Rough figures, taken from calculations and perturbed at random

| Formula | Space group | System | Functional | Remark | Result |
|---|---|---|---|---|---|
| β-Si3N4 | - | migration of the S interstitial, q = 0 | approximate DFT-HSE06 | - | migration barrier (along [0 0 1]) 0.61 eV |
| bulk 2H-WSe2 | - | migration of the Co interstitial, q = +1, unpaired electrons: 2 | approximate DFT-r2SCAN | - | migration barrier (within the (0 0 1) plane) 0.64 eV |
| Ge | - | migration of the In interstitial, q = +1 | approximate DFT-r2SCAN | - | migration barrier (in all three dimensions) 1.51 eV |
| AlAs | - | migration of the Sn interstitial, q = 0 | approximate DFT-r2SCAN | - | migration barrier (in all three dimensions) 0.88 eV |
| anatase TiO2 | - | migration of the Ge interstitial, q = +4 | approximate DFT-r2SCAN | - | migration barrier (in all three dimensions) 1.17 eV |
| Si2N2O | Cmc21 | C migration by the interstitial mechanism, orthorhombic, charge 0 | approximate DFT-r2SCAN | At the highest saddle the closed shell isn't the lowest electronic state | migration barrier (in all three dimensions) 3.81 eV |
| HfSiO4 | I41/amd | W migration by the interstitial mechanism, zircon-type, charge +2, unpaired electrons: 2 | approximate DFT-r2SCAN | - | migration barrier (along [0 0 1]) 0.81 eV |
| polar orthorhombic HfO2 | - | migration of the As interstitial, q = +5 | approximate DFT-r2SCAN | - | migration barrier (along [0 0 1]) 2.71 eV |